At the ML-r²SCAN+rVV10 level, BiSrS2 [P1] shows a m*_DOS (electrons) of 0.75 m0.

At the ML-r²SCAN+rVV10 level, Rb5AgI4 [I4/mmm] shows a m*_DOS (electrons) of 1.20 m0.

According to ML-r²SCAN, CsLaSiO4 [P2_1/m] has a m*_DOS (electrons) of 0.91 m0.

At the ML-r²SCAN level, Ba2BeZnTe2O2 [R3m] shows a m*_DOS (electrons) of 0.49 m0.

According to ML-r²SCAN+U, CdSb2O6 [P-31m] has a m*_DOS (electrons) of 0.238 m0.

At the ML-r²SCAN level, Cu3Pa(PO4)4 [Pm] shows a m*_DOS (electrons) of 4.7 m0.

According to ML-r²SCAN+rVV10, Ge15H12O4 [P1] has a m*_DOS (electrons) of 1.90 m0.

According to ML-r²SCAN, K4Y2Co4Mo2O15 [Pbcn] has a m*_DOS (electrons) of 4.2 m0.

According to ML-r²SCAN+rVV10, LiCa2BiO [Cccm] has a m*_DOS (electrons) of 0.44 m0.

At the ML-r²SCAN level, Li2Be3SiAs2P2 [I2_12_12_1] shows a m*_DOS (electrons) of 0.47 m0.

According to ML-r²SCAN+rVV10, CaCd2MnTe4 [Pmm2] has a m*_DOS (electrons) of 0.256 m0.

At the ML-r²SCAN+rVV10 level, Ti14H26CuO20S2 [P-1] shows a m*_DOS (electrons) of 9.3 m0.

According to ML-r²SCAN+U, SrCo7Mn6Cr2O23 [P1] has a m*_DOS (electrons) of 3.3 m0.

According to ML-r²SCAN+rVV10, Cu2TeBr6 [R-3] has a m*_DOS (electrons) of 2.18 m0.

According to ML-r²SCAN, AmHf2VSn6O20 [C2/m] has a m*_DOS (electrons) of 5.5 m0.

At the ML-r²SCAN level, Ag2GaO4 [C2/c] shows a m*_DOS (electrons) of 4.6 m0.